Neural-network predictions for materials that may not exist (not first-principles results).

Formula  Space group  Method  Maximum energy harvesting figure of merit [GPa]
LiAlSc4Te8  F-43m  ML-r2SCAN and HSE06  0.1
TmNiSb  F-43m, cubic  ML-DFT (r2SCAN)  0.8
BaAlON  Pca2_1, orthorhombic  ML-DFT (r2SCAN)  2.2
BaCo(InO3)F2  P6_3, hexagonal  ML-r2SCAN+U and HSE06  2.5
YGa3(BO3)4  R32, rhombohedral  ML-DFT (r2SCAN)  23.5
Ca2CdAs2  Cmc2_1, orthorhombic  ML-r2SCAN+rVV10 and r2SCAN  5.1
YMoBO6  P2_1, monoclinic  ML-DFT (r2SCAN)  5.5
La3AgTiO7  P6_3, hexagonal  ML-DFT (r2SCAN)  2.4
ordered ZnGe0.5Si0.5As2  I-4, tetragonal  ML-r2SCAN+rVV10 and r2SCAN  0.2
Sr4BiO7  P21  ML-r2SCAN and HSE06  0.5
Sc2Ga2As2Ir3Se10  P1, triclinic  ML-DFT (r2SCAN)  0.8
ordered CdSe0.5S1.5  P-6m2, hexagonal  ML-r2SCAN+rVV10 and r2SCAN  1.1
Cu2MgGeTe4  I-4, tetragonal  ML-r2SCAN+rVV10 and r2SCAN  0.0
monoclinic KH2PO4  P2_1, monoclinic  ML-DFT (r2SCAN)  0.4
Ti4O7Br5  P1, triclinic  ML-r2SCAN+U and HSE06  1.8
ordered Ba0.5Sr0.5NiO2  P6_3mc, hexagonal  ML-r2SCAN+U and HSE06  2.5
Li3ZrO4  Pmn2_1, orthorhombic  ML-r2SCAN+U and HSE06  15.3
RbGaF4  P-62m, hexagonal  ML-DFT (r2SCAN)  0.2
CuFeSc2O5  Pna2_1, orthorhombic  ML-r2SCAN+U and HSE06  0.5
Be2SiTe3  Cc, monoclinic  ML-r2SCAN+rVV10 and r2SCAN  0.4
K3MnCrO8  R3m  ML-DFT (r2SCAN)  0.1
MgLaCrTcO6  Pc, monoclinic  ML-r2SCAN+U and HSE06  0.8
La3AgSiS7  P6_3, hexagonal  ML-DFT (r2SCAN)  2.2
Sc2Co3O8  P-4, tetragonal  ML-r2SCAN+U and HSE06  1.2
Ba2BeP2  Cmc21  ML-DFT (r2SCAN)  1.3
In3SbTeSe2  Cm, monoclinic  ML-r2SCAN+rVV10 and r2SCAN  0.4
GeSb2S4  R3m, rhombohedral  ML-r2SCAN+rVV10 and r2SCAN  3.9
Sr2Al2GeO7  P2_1, monoclinic  ML-DFT (r2SCAN)  1.3
Ca2GeAl2O7  P-42_1m, tetragonal  ML-DFT (r2SCAN)  1.2
Ca3ZnGe5O14  P321, trigonal  ML-DFT (r2SCAN)  0.6
Mg4V2O9  P2_1, monoclinic  ML-DFT (r2SCAN)  4.5
SrCdSiSe4  Ama2, orthorhombic  ML-r2SCAN+rVV10 and r2SCAN  0.4